Ba3Mn2RuO9 (R3m) was studied in ML-r2SCAN+U and HSE06, where its clamped-ion dielectric permittivity ε(∞) equals 5.4.

rhombohedral SnSiSe3 (R-3) was studied in ML-HSE06, where its clamped-ion dielectric permittivity ε(∞) equals 9.

monoclinic Pr5As2O10Br (C2/m) was studied in ML-r2SCAN, where its clamped-ion dielectric permittivity ε(∞) equals 4.3.

triclinic rubidium cadmium plutonium oxide Rb2CdPu3O12 (P1) was studied in ML-r2SCAN+U and HSE06, where its clamped-ion dielectric permittivity ε(∞) equals 3.9.

Within ML-HSE06, MgMnMo2O6 (R3) is found to have a clamped-ion dielectric permittivity ε(∞) of 5.6.

cubic copper niobium telluride Cu3NbTe4 (P-43m) was studied in ML-HSE06, where its clamped-ion dielectric permittivity ε(∞) equals 8.

tetragonal silver zinc aluminum selenide AgZn2AlSe4 (I-42m) was studied in ML-r2SCAN and r2SCAN+rVV10, where its clamped-ion dielectric permittivity ε(∞) equals 6.3.

Within ML-r2SCAN, monoclinic sodium nickel oxide Na6NiO4 (Cc) is found to have a clamped-ion dielectric permittivity ε(∞) of 3.2.

CuGaAl4Se8 (P-42m) was studied in ML-HSE06, where its clamped-ion dielectric permittivity ε(∞) equals 5.9.

Within ML-HSE06, monoclinic Al(OH)2F·2H2O (C2/c) is found to have a clamped-ion dielectric permittivity ε(∞) of 2.1.

Within ML-r2SCAN, monoclinic barium thorium oxide BaTh2O5 (C2/m) is found to have a clamped-ion dielectric permittivity ε(∞) of 4.1.

Within ML-HSE06, Li2FeP4O12 (Pc) is found to have a clamped-ion dielectric permittivity ε(∞) of 2.5.

orthorhombic Ba4B6O13 (Iba2) was studied in ML-r2SCAN, where its ion-clamped dielectric constant (r²SCAN) equals 2.8.

Within ML-HSE06, tetragonal silver aluminum tin telluride AgAlSnTe4 (I-4) is found to have a clamped-ion dielectric permittivity ε(∞) of 9.

monoclinic Ta2Te3O14 (P21/c) was studied in ML-HSE06, on the structure from r2SCAN+U, where its clamped-ion dielectric permittivity ε(∞) equals 4.1.

Within ML-r2SCAN, tetragonal iron trigallide (P42/mnm) is found to have a clamped-ion dielectric permittivity ε(∞) of 23.